Approximate values: calculated results with some random noise added.

The E_bind for Fermi level at the valence band maximum (positive means attraction) obtained with approximate HSE06 for As on Si's site next to a vacancy of O in α-quartz SiO2 (P3221) (remark: the host may rearrange around As_Si–v_O(+2); As_Si–v_O(+2) may not be converged) is about -1.9 eV.
The approximate HSE06 prediction for the energy difference, bulk interstitial in Si0.75Ge0.25 minus principal interface site of the Cl interstitial at the interface between the Si layer and the underlying Si0.75Ge0.25(001) (1.66 × 10¹⁴ atoms per square centimeter) (remark: the alloy is an ordered stand-in) is 0.04 eV.
This section concerns Vac_Au-mediated Zr_Au diffusion in cubic Au (Fm-3m, No. 225, fcc), whose formation energy ΔE_f per vacancy in approximate r2SCAN is 0.23 eV.
The approximate HSE06 data give the E_bind for neutral pair from neutral constituents (positive means attraction) for a S–B defect pair (SN–BAl) in wurtzite AlN (P6_3mc, No. 186) as 0.7 eV.
